Estimates, from a fitted model

Columns: ML-estimated elastic constant C12 [gigapascals]; ML-estimated volume per atom [Å³]; ML-estimated formation enthalpy [eV per atom]; ML-estimated incompressibility [GPa]
TiB0.273S0.637 = 86 13.87 -1.39 161
PbAl2 = 42.1 23.2 0.10 52
KZn3BrCl6 = 12.5 26.7 -1.58 15.7
Li<sub>3</sub>N<sub>0.95</sub>As<sub>0.05</sub> = 35.9 11.36 -0.45 46.8
Cs<sub>0.1</sub>Rb<sub>1.9</sub> intermetallic = 2.46 91.5 -0.01 2.43
Nb0.67Mo0.33B2 = 120 8.83 -0.64 287
Rh<sub>2</sub>FeBi intermetallic = 139 15.76 -0.14 170